Estimated by a model fitted to DFT

Compound, Symmetry, System, Theory, Result
HfO₂, "Pca2₁, orthorhombic", Mo_Hf–Hfᵢ pair, ML-predicted HSE06 hybrid DFT, pair binding energy (positive means attraction) for Fermi level at the host's own trapped hole's level -1.13 eV
diamond cubic Si, "Fd3̄m, cubic", Zn_Si–Naᵢ pair, surrogate HSE06 hybrid DFT, "pair binding energy (positive means attraction) for n-type limit, E_F = E_c 1.12 eV"
4H-SiC, -, N_Si–Coᵢ pair, ML-predicted HSE06 hybrid DFT, pair binding energy (positive means attraction) for N_Si⁻¹ + Coᵢ⁰ ⇌ (N_Si-Coᵢ)⁻¹ 1.96 eV
wurtzite GaN, P63mc, Sn on Ga's site next to interstitial Li, ML-predicted HSE06 hybrid DFT, "pair binding energy (positive means attraction) for p-type limit, E_F = E_v -0.45 eV"